* amorphous P47Ga30In23 oxide: ML-r²SCAN+rVV10 (remark: a learned potential made the glass) energy of formation from the elements -2.23 eV per atom
* hexagonal In3Ni2Ti3 (space group P-62m): ML-r²SCAN estimated bandgap energy 0.00 eV